Values estimated by a neural network (not calculations).

We ran ML-r²SCAN on the In_Sb + Sb_In antisite pair in Ra₂InSbO₆ (space group Fm3̄m, No. 225) (charge: 0) and found that its E_f (close antisite pair) is 1.08 eV.
When Pt and Sb on each other's sites in PtSb (space group P63/mmc) (charge: 0) is calculated with ML-r²SCAN, the E_f (close antisite pair) is 3.04 eV.
We ran ML-r2SCAN+U on Al and Mn on each other's sites in Ca2MnAlO5 (space group Ima2) (charge: 0) and found that its E_f (close antisite pair) is 1.01 eV.
We ran ML-r2SCAN+rVV10 on the Bi_Sn + Sn_Bi antisite pair in Ba₄Sn₂Bi₅ (space group P2/m, No. 10) (charge: 0) and found that its E_f (close antisite pair) is 0.08 eV.
We ran ML-r²SCAN on Al and Mg on each other's sites in MgInAlO4 (space group P2/m) (charge: 0) and found that its E_f (close antisite pair) is 0.60 eV.
We ran ML-r²SCAN on the O_C + C_O antisite pair in NaGa(CO₃)₂ (space group R3̄, No. 148) (charge: 0) and found that its E_f (close antisite pair) is 8.29 eV.
When Al and Nb on each other's sites in CrNbAl4 (space group P-62m) (charge: 0) is calculated with ML-r²SCAN, the E_f (close antisite pair) is 1.09 eV.
We ran ML-r²SCAN on the Au_Y + Y_Au antisite pair in YNi₂Au₃ (space group C222₁, No. 20) (charge: 0) and found that its E_f (close antisite pair) is 1.89 eV.
We ran ML-r²SCAN on the W_N + N_W antisite pair in La₂Al₄In₂WN₁₀ (space group Cm, No. 8) (charge: 0) and found that its E_f (close antisite pair) is 7.89 eV.
When Al and Pa on each other's sites in Ca4AlPaO8 (space group Cmmm) (charge: 0) is calculated with ML-r²SCAN, the E_f (close antisite pair) is 1.12 eV.
We ran ML-r²SCAN on the Al_Sn + Sn_Al antisite pair in Y₃FeAl₃Sn₂ (space group P6̄2m, No. 189) (charge: 0) and found that its E_f (close antisite pair) is 0.73 eV.
When the Au_Cu + Cu_Au antisite pair in La₂AuCu₃ (space group P6₃/mmc, No. 194) (charge: 0) is calculated with ML-r²SCAN, the E_f (close antisite pair) is 0.13 eV.
When the F_O + O_F antisite pair in Sr(SO₄)F (space group C2/m, No. 12) (charge: 0) is calculated with ML-r²SCAN, the E_f (close antisite pair) is 1.81 eV.
We ran ML-r2SCAN+rVV10 on the Te_Se + Se_Te antisite pair in ordered GeSe₀.₂₅Te₀.₇₅ (space group P1̄, No. 2) (charge: 0) and found that its E_f (close antisite pair) is -0.03 eV.
We ran ML-r2SCAN+U on the Ca_Mn + Mn_Ca antisite pair in La₂CaMnO₆ (space group P6₅, No. 170) (charge: 0) and found that its E_f (close antisite pair) is 2.92 eV.
We ran ML-r²SCAN on Cu and As on each other's sites in CuAs2S4 (space group Fd-3m) (charge: 0) and found that its E_f (close antisite pair) is 0.54 eV.